A fitted model's guesses for possibly hypothetical materials (not simulated directly):

At the ML-DFT-r2SCAN level, La2Rh6Sb (C2/m, no. 12) shows a width of hyperbolic range of 0.000 eV.
At the ML-DFT-r2SCAN level, ZrZn4Cu2Sn6 (Immm, no. 71) shows a width of hyperbolic range of 0.000 eV.
At the ML-DFT-r2SCAN level, Sr2Te5Pt12 (R-3m) shows a width of hyperbolic range of 0.000 eV.
At the ML-DFT-r2SCAN level, Mg3Al3Cu2Au (Pm, no. 6) shows a width of hyperbolic range of 0.000 eV.
According to ML-DFT-r2SCAN, La3Ni26 (P-3m1, no. 164) has a width of hyperbolic range of 0.000 eV.
According to ML-DFT-r2SCAN, Pa2In4Ga10CuPd3 (Pmm2) has a width of hyperbolic range of 0.000 eV.
According to ML-DFT-r2SCAN, LaMg2Zn2 (I4/mmm, no. 139) has a width of hyperbolic range of 0.000 eV.
According to ML-DFT-r2SCAN, Sc3Au2Rh2 (C2/m) has a width of hyperbolic range of 0.000 eV.
According to ML-DFT-r2SCAN, ZrCoGe (P-62m, no. 189) has a width of hyperbolic range of 0.000 eV.
According to ML-DFT-r2SCAN, ZrCrIr6 (P4/mmm, no. 123) has a width of hyperbolic range of 0.000 eV.
According to ML-DFT-r2SCAN, Ca2ZnIn (P4/mmm, no. 123) has a width of hyperbolic range of 0.000 eV.
At the ML-DFT-r2SCAN level, TiMnIr2 (P4/mmm) shows a width of hyperbolic range of 0.000 eV.
At the ML-r2SCAN+rVV10 level, Ag2Bi4Te3AsSe2 (P1, no. 1) shows a width of hyperbolic range of 0.003 eV.
At the ML-DFT-r2SCAN level, HfRhZn2 (P4/mmm, no. 123) shows a width of hyperbolic range of 0.000 eV.
According to ML-r2SCAN+rVV10, CdBiAs (P3m1, no. 156) has a width of hyperbolic range of 0.000 eV.
At the ML-DFT-r2SCAN level, Mg2NiRhSb2 (Ibam, no. 72) shows a width of hyperbolic range of 0.000 eV.
At the ML-DFT-r2SCAN level, Ba3Pd2Au4 (C2/m) shows a width of hyperbolic range of 0.000 eV.
According to ML-DFT-r2SCAN, Zr5ZnMg4 (P4/mmm, no. 123) has a width of hyperbolic range of 0.000 eV.
According to ML-DFT-r2SCAN, ZrIr3C4 (P63/m, no. 176) has a width of hyperbolic range of 0.001 eV.
According to ML-DFT-r2SCAN, TaNiIrPt (I-4m2, no. 119) has a width of hyperbolic range of 0.000 eV.
At the ML-DFT-r2SCAN level, TiNbGa2 (Amm2) shows a width of hyperbolic range of 0.000 eV.
According to ML-DFT-r2SCAN, Ca3Al6Zn6B2Pt2 (P2221, no. 17) has a width of hyperbolic range of 0.000 eV.
According to ML-r2SCAN+rVV10, NiGe3Pt5 (P63/mmc, no. 194) has a width of hyperbolic range of 0.000 eV.
According to ML-DFT-r2SCAN, Sc5Te2 (P4/nbm, no. 125) has a width of hyperbolic range of 0.000 eV.